Estimated by a model fitted to DFT

Crystal  Symmetry  System  Functional  Remark  Result
monoclinic zirconium dioxide  -  nearest-neighbor Hf_Zr–Zr_i pair  surrogate hybrid DFT (HSE06)  shallow levels aren't counted  (2+/+) CTL above the VBM 4.23 eV
SiC  P63mc  Mo migration by the vacancy mechanism, 4H, on C's site, paired with a vacancy of C, charge +3  estimated DFT (r2SCAN)  -  migration barrier 4.8 eV
calcium fluoride (CaF2)  Fm-3m  nearest-neighbor Mo_Ca–Mn_i pair  surrogate hybrid DFT (HSE06)  shallow levels aren't counted  (3+/2+) CTL above the VBM 3.77 eV
wurtzite GaN  P63mc  Si on Ga's site next to Y on Ga's site  ML-hybrid DFT (HSE06)  -  pairing energy (positive = bound) for neutral pair from neutral constituents 0.14 eV
monoclinic hafnia  -  nearest-neighbor Al_Hf–As_O pair  ML-estimated hybrid DFT (HSE06)  shallow levels aren't counted  (4+/2+) CTL below the CBM 3.63 eV
Al2O3  R-3c  Bi migration by the interstitial mechanism, corundum, charge +1  ML-estimated DFT (r2SCAN)  -  migration barrier 1.82 eV
zinc-blende indium phosphide  -  interstitial ruthenium (Ru_i) diffusion, q = +3  ML-estimated DFT (r2SCAN)  -  migration barrier 1.45 eV
sinoite (disilicon dinitride oxide)  -  nearest-neighbor C_O–P_N pair  estimated hybrid DFT (HSE06)  -  pairing energy (positive = bound) for E_F at the VBM 1.45 eV